Approximate values: calculated results with some random noise added.

The value we adopt for the approximate hybrid DFT (HSE06) E(dopant in In0.25Ga0.75N) − E(dopant in GaN) of Be in place of Ga or In at the interface of In0.25Ga0.75N on GaN(0001) (2.85×10¹⁴ per cm²) is about -0.3 eV.
The approximate DFT (r2SCAN) energy to move the dopant from the germanium interior to the GaAs interior for an interstitial hydrogen impurity at the film-substrate interface of GaAs on Ge(001) (incorporated dose: 1.55x10^14 at/cm2) (remark: another sort of site lies lower) is 0.41 eV.
Density functional theory with approximate DFT (r2SCAN) puts the energy to move the dopant from the silicon interior to the Si0.5Ge0.5 interior for an interstitial oxygen impurity at the film-substrate interface of Si0.5Ge0.5 on Si(111) (incorporated dose: 1.95x10^14 at/cm2) (remark: the alloy is an ordered stand-in) at -0.32 eV.
For interstitial F at the Ge/Si(001) interface (incorporated dose: 1.69x10^14 at/cm2), the transfer energy from bulk Si to bulk Ge expected from approximate hybrid DFT (HSE06) is 0.0 eV.
Note that the approximate DFT (r2SCAN) E(dopant in In0.5Al0.5As) − E(dopant in In0.5Ga0.5As) for the In0.5Al0.5As/In0.5Ga0.5As(001) heterostructure with an interfacial As atom replaced by Te (incorporated dose: 1.44x10^14 at/cm2) is 0.33 eV.
Turning to S_Ge or S_Si at the Ge/Si0.25Ge0.75(001) heterointerface (incorporated dose: 1.59x10^14 at/cm2) (remark: the alloy is an ordered stand-in), the approximate DFT (r2SCAN) E(solute in Ge) − E(solute in Si0.25Ge0.75) amounts to about 0.15 eV.
The E(dopant in In0.25Ga0.75As) − E(dopant in GaAs) obtained with approximate hybrid DFT (HSE06) for a substitutional Sn impurity (Ga or In site) at the In0.25Ga0.75As/GaAs(001) interface (incorporated dose: 1.56x10^14 at/cm2) is about -0.06 eV.
